Within an ML model of a dielectric-dependent hybrid with spin–orbit coupling, La0.5Bi0.5Sc0.25Lu0.75O3/Ba0.5Ca0.5Zr0.25Hf0.75O3 on Ba0.5Ca0.5Zr0.25Hf0.75O3(001) (remark: this method failed a lab check) is found to have an Ev(La₀.₅Bi₀.₅Sc₀.₂₅Lu₀.₇₅O₃) - Ev(Ba₀.₅Ca₀.₅Zr₀.₂₅Hf₀.₇₅O₃) of 1.3 eV.